Estimated by a model fitted to DFT

compound  method  remark  result
tetragonal Y2BiO2 (103) covered by hexagonal BaAg5 (10-10)  ML-r2SCAN+rVV10  -  work of separation per unit area 1 J/m2
AgMg (110) in contact with anti-anatase-structured Mo2N (001)  ML-r2SCAN+rVV10  this method has passed no lab check, and failed one on pairs that react  interface separation energy 2.2 J/m2
C11b TaNi2 (110) covered by cubic TiC (100)  ML-r2SCAN+rVV10  -  work of separation per unit area 3.4 J/m2
La (001) in contact with Ta-terminated 211 MAX-structured Ta2AlC (0001)  ML-r2SCAN+rVV10  this method has passed no lab check, and failed one on pairs that react  interface separation energy 2.9 J/m2